Properties predicted by machine learning for materials that may not exist (not first-principles results)

FrSbIrO6 (space group P312, No. 149)
functional: ML-r2SCAN meta-GGA
bulk modulus: 54 GPa